These calculated values have been blurred a little, so none is exact

{"compound": "wurtzite AlN", "space_group": "P63mc", "system": "C on N's site next to Hf on Al's site", "method": "approximate HSE", "E_bind (C(N)^+ + Hf(Al)^+ + h⁺ ⇌ (C(N)–Hf(Al))^3+, positive means attraction) [eV]": -0.04}
{"compound": "diamond cubic Si", "space_group": "Fd-3m, #227", "system": "C(i)–C(i) center", "method": "approximate HSE", "E_bind (neutral defects, positive means attraction) [eV]": 3.38}
{"compound": "ordered Hf0.5Zr0.5O2", "space_group": "Pc, #7", "system": "Al(Zr), modeled as an ordered alloy", "method": "approximate HSE", "(−/0) level relative to the valence band maximum [eV]": 1.09}
{"compound": "InGaZnO4", "space_group": "P2/m, #10", "system": "Hf(In)–Li(Zn) center, modeled as an ordered alloy", "method": "approximate HSE", "(+/2+) level relative to the valence band maximum [eV]": 0.11}
{"compound": "quartz (SiO2)", "space_group": "P3221, #154", "system": "Al(Si)–Mg(Si) center", "method": "approximate HSE", "remark": "the host may rearrange around Al_Si–Mg_Si(0)", "(−/0) level relative to the valence band maximum [eV]": 2.07}
{"compound": "ZnSe", "space_group": "F-43m, #216", "system": "migration of the In interstitial, zinc-blende, 1+ charge state", "method": "approximate r²SCAN", "migration barrier for 3D diffusion [eV]": 0.63}
{"compound": "ZrSiO4", "space_group": "I41/amd", "system": "P on Si's site next to a vacancy of Zr", "method": "approximate HSE", "remark": "P_Si–v_Zr can rearrange into a lower defect; the host may rearrange around v_Zr(0)", "E_bind (neutral defects, positive means attraction) [eV]": 5.22}
{"compound": "cubic BAs", "space_group": "F-43m, #216", "system": "Be(B)–V(As) center", "method": "approximate HSE", "remark": "Be_B–v_As(-1) can rearrange into a lower defect; Be_B–v_As can rearrange into a lower defect", "(−/0) level relative to the valence band maximum [eV]": 0.98}
{"compound": "cubic diamond (C)", "system": "As(C)–P(C) center", "method": "approximate HSE", "E_bind (As(C)^+ + P(C)^+ ⇌ (As(C)–P(C))^2+, positive means attraction) [eV]": -3.05}
{"compound": "monoclinic HfO2", "space_group": "P21/c", "system": "Lu on Hf's site next to interstitial F", "method": "approximate HSE", "remark": "Lu_Hf–F_i(+1) can rearrange into a lower defect; the host may rearrange around Lu_Hf–F_i(+1); a lower state of Lu_Hf–F_i(+1) may be missing; Lu_Hf–F_i(0) can rearrange into a lower defect; the host may rearrange around Lu_Hf–F_i(0); Lu_Hf–F_i can rearrange into a lower defect", "(0/+) level relative to the valence band maximum [eV]": 0.32}
{"compound": "c-In2O3", "system": "F(O)–N(O) center", "method": "approximate HSE", "E_bind (F(O)^+ + N(O)^2+ ⇌ (F(O)–N(O))^3+, positive means attraction) [eV]": -0.59}
{"compound": "zinc-blende BN", "system": "V(B)–V(N) center", "method": "approximate HSE", "remark": "v_N can rearrange into a lower defect", "E_bind (V(B)^0 + V(N)^+ ⇌ (V(B)–V(N))^+, positive means attraction) [eV]": 2.97}
{"compound": "alpha-Al2O3", "system": "H(i)–O(i) center", "method": "approximate HSE", "E_bind (H(i)^+ + O(i)^+ ⇌ (H(i)–O(i))^2+, positive means attraction) [eV]": 0.22}
{"compound": "rutile SnO2", "space_group": "P42/mnm, #136", "system": "Nb(Sn)–Sb(Sn) center", "method": "approximate HSE", "(+/2+) level relative to the valence band maximum [eV]": 3.18}
{"compound": "sinoite (Si2N2O)", "system": "C(N)–V(N) center", "method": "approximate HSE", "remark": "C_N–v_N can rearrange into a lower defect; at or just beyond a band edge in HSE06", "(3−/2−) level relative to the valence band maximum [eV]": 7.05}
{"compound": "diamond-cubic Ge", "system": "Al(Ge)–B(Ge) center", "method": "approximate HSE", "E_bind (n-type limit, E_F = E_c, positive means attraction) [eV]": -0.13}
{"compound": "cubic Sc2O3", "space_group": "Ia-3, #206", "system": "Al(Sc)–V(Sc) center", "method": "approximate HSE", "(3−/0) level relative to the valence band maximum [eV]": 1.75}
{"compound": "CaF2", "space_group": "Fm-3m, #225", "system": "F-vacancy-assisted migration of F-site Cl, fluorite-type, 1+ charge state", "method": "approximate HSE", "migration barrier for 3D diffusion [eV]": 0.14}
{"compound": "zinc-blende InP", "space_group": "F-43m", "system": "O on P's site next to a vacancy of P", "method": "approximate HSE", "remark": "the host may rearrange around O_P–v_P(+2); the host may rearrange around O_P–v_P(0)", "(0/2+) level relative to the valence band maximum [eV]": 0.67}
{"compound": "ZrO2", "space_group": "P21/c", "system": "Ar migration by the interstitial mechanism, monoclinic, charge 0", "method": "approximate r²SCAN", "migration barrier within the (1 0 0) plane [eV]": 2.15}
{"compound": "4H-SiC", "space_group": "P63mc, #186", "system": "Ge(Si)–C(i) center", "method": "approximate HSE", "E_bind (neutral defects, positive means attraction) [eV]": -0.36}
{"compound": "α-SnO", "space_group": "P4/nmm, #129", "system": "In(Sn)–V(O) center", "method": "approximate HSE", "E_bind (E_F = E_v + E_g/2, positive means attraction) [eV]": 0.44}
{"compound": "GaP", "space_group": "F-43m", "system": "S migration by the vacancy mechanism, zinc-blende, on P's site, paired with a vacancy of P, charge +2", "method": "approximate r²SCAN", "remark": "The guest and the vacancy have formal charges of one sign, so they may repel, and be kept together only by the definition", "migration barrier for 3D diffusion [eV]": 2.8}
{"compound": "La2O3", "space_group": "P-3m1, #164", "system": "migration of the Ge interstitial, hexagonal, neutral charge state", "method": "approximate r²SCAN", "remark": "The lowest form's or the saddle's largest moves, in the smaller cell and then in HSE06, add up to over 0.8 Å, so HSE06's value is less sure", "migration barrier within the (0 0 1) plane [eV]": 0.86}